Surrogate-model predictions

ML-predicted r2SCAN+rVV10 run on hexagonal TaSi2(10-10) grown on tetragonal Ta4N5(001) finished: work per unit area to separate the interface into two free surfaces = 2.71 J/m2
ML-predicted r2SCAN+rVV10 run on B2 HoHg(110) grown on half-Heusler YPtSb(110) (remark: this method failed a lab check: work of separation) finished: work per unit area to separate the interface into two free surfaces = 2.11 J/m2